Surrogate-model predictions for possibly hypothetical materials (not simulated directly)

Within ML-r2SCAN, trigonal GaO2Sn in P-3, #147 is found to have a predicted band-gap energy of 0.0 eV.
Within ML-r2SCAN, orthorhombic Pd16Si7Ti6 in Ibam, #72 is found to have a predicted band-gap energy of 0.0 eV.
Within ML-r2SCAN+rVV10, monoclinic ordered Rb1.5Cs0.5CeS3 in C2/m, #12 is found to have a predicted band-gap energy of 1.4 eV.
monoclinic Li2NOY in Cc, #9 was studied in ML-r2SCAN, where its predicted band-gap energy equals 2.7 eV.
Within ML-r2SCAN, orthorhombic Au4IrNi4Pt15Zn6 in Amm2, #38 is found to have a predicted band-gap energy of 0.0 eV.
Within ML-r2SCAN+rVV10, In2MoO6 in P321 is found to have a predicted band-gap energy of 2.4 eV.
tetragonal Mn6RuZn in P4/mmm, #123 was studied in ML-r2SCAN, where its predicted band-gap energy equals 0.0 eV.
orthorhombic CeMgO8Pa2 in Cmce, #64 was studied in ML-r2SCAN, where its predicted band-gap energy equals 2.0 eV.